Estimated by a model fitted to DFT

| Formula | Symmetry | Case | Functional | Migration barrier [eV] |
|---|---|---|---|---|
| C | Fd-3m | diffusion of the Li_C-Vac_C complex, diamond-cubic, q = -3 | estimated HSE | 7.36 |
| ZnSe | F-43m | diffusion of the Hf_Zn-Vac_Zn complex, zinc-blende, q = -2 | ML-r²SCAN | 1.72 |
| GaP | F-43m | Ba migration by the interstitial mechanism, zinc-blende, charge +2 | ML-r²SCAN | 1.29 |
| SiC | P63mc | Mo_i diffusion, 4H, q = +3 | ML-estimated r²SCAN | 2.79 |
| Y3Al5O12 | Ia-3d | Co_i diffusion, garnet, q = +2 | ML-r²SCAN | 0.71 |
| AlN | P63mc | diffusion of the S_N-Vac_N complex, wurtzite, q = -2 | surrogate HSE | 5.07 |
| Si | Fd-3m | Cd migration by the interstitial mechanism, diamond-cubic, charge +2 | ML-r²SCAN | 0.57 |
| SnO | P4/nmm | Mn_i diffusion, tetragonal, q = +2 | surrogate HSE | 0.58 |